# Estimates from a network trained on simulations for known or invented materials (not simulated directly)

AuF [Cmce] by ML-r2SCAN+rVV10 → shear modulus 13.2 GPa
PrNi2AlSi2 [Ama2], Ni and Si on each other's sites, charge: 0 by ML-r²SCAN → energy to exchange two nearby atoms 1.52 eV
In₃Ta₂ [P-3m1], In and Ta on each other's sites, charge: 0 by ML-r²SCAN → energy to exchange two nearby atoms 1.67 eV
LiSiBO₄ [I-4] by ML-r²SCAN → static dielectric constant 5.81